Estimates, from a fitted model

Columns: ML-estimated Young modulus [GPa]; ML-estimated total thermal conductivity [W/m·K]; ML-estimated melting temperature T_m [K]
GeTiO4 (Pbcn) 300 6.0 1585
Ge0.85Mn0.15C 212 32.2 1560
LiNbGe 153 14.0 1658
K2BH6N 21.1 1.72 731
EuCo4Sb10Sn2 122 2.84 1142
Gd3O3Ru 155 1.89 2018
Al0.8Co6.32W0.792Ta0.088 260 18.9 1546
CoH3C3O2 24.4 3.46 543
Y4Tm2S9 88 1.84 1805
Ti3Pt3N 263 4.07 1889
LiPtOGe 111 11.7 1247
Ti0.9W0.1C 480 30.4 3129
Na3CoF6 58 2.30 988
Mg0.88Ni16Si12.12 208 18.7 1467
Zr4NbC4N 433 25.5 3343
Sc0.3Eu0.7 25.6 2.12 1035
Ti2Y3 (P63/mmc, #194) 63 3.81 1401
Ho21H35NS2 122 19.4 1510
Zr4AlN3 272 10.5 2557
Al2GeIClO8 64 2.02 1061
ZrTiWC3 (Fm-3m, #225) 475 18.4 3074
Sc0.28Yb1.72Si2O7 190 4.03 2147
Ti6Fe0.4V3.6C7N3 430 18.5 2551
Ti6SiO4F 229 3.63 2092